Sr3Ca3ScCu3 (space group P4/mmm)
functional: ML-r2SCAN
plasma frequency: 2.75 eV

S in Cu at 750 K
functional: ML-r2SCAN
free energy of segregation to grain boundaries: -0.95 eV

KMg4P3 (space group Cmcm), (010) surface, from the bulk band edges
functional: ML-r2SCAN
ionization energy: 3.51 eV

a-SiO2/a-HfO2 interface with Mg–Ra oxide interlayer (cation ratio 50:50, total cation dose 3.6×10¹⁴ cm⁻²)
functional: ML-r2SCAN
remark: a learned potential made the glass; this method failed a lab check; the HfO2 is largely crystalline
threshold shift: -0.795 V

amorphous SiO2/HfO2 with an oxide layer of 75% Ta and 25% Be
functional: ML-r2SCAN
remark: a learned potential made the glass; this method failed a lab check; the HfO2 is largely crystalline
threshold shift: -0.067 V

LiRaCuF6 (space group P312)
functional: ML-r2SCAN
hole mass: 16.6 m_e

Sr3Hf4V2Ge3O18 (space group P1), (110) surface
functional: ML-r2SCAN
ionization energy: 3.99 eV

Mo2ReGe (space group P42/mmc), (111) surface
functional: ML-PBEsol
work function: 4.41 eV

Sn2Au2Sr (space group R-3m)
functional: ML-r2SCAN
bulk modulus: 61 GPa

CuHgSeBr (space group Pmma), (001) surface
functional: ML-r2SCAN+rVV10
ionization energy: 5.42 eV

YAu on Si(111)
functional: ML-r2SCAN with HSE06 band edges
remark: this method failed a lab check
electron barrier: 0.27 eV

NaSiB6 (space group Imma)
functional: ML-r2SCAN+rVV10
bulk modulus: 155 GPa

amorphous TiO2-HfO2-CaO (molar ratio 47:33:20)
functional: ML-r2SCAN+rVV10
remark: a learned potential made the glass
density: 5.66 g/cm³

Cd0.8125Zn0.1875Se/Al0.4375Ga0.5625As0.0625Sb0.9375 interface on a (001) InP substrate
functional: ML-HSE06 + SOC
remark: this method failed a lab check
hole barrier from the first layer into the second: -1.45 eV

Zn3Mg2SeS4 (space group I-4m2), point defect Al_Mg, Δμ at the growth limit of lowest defect ΔH_f
functional: ML-r2SCAN with HSE06 band edges
remark: further charges may be stable
formation energy with Fermi level in mid gap: -0.47 eV

CaMg2F6 (space group P4_2/mnm)
functional: ML-r2SCAN
electronic permittivity by r2SCAN: 1.98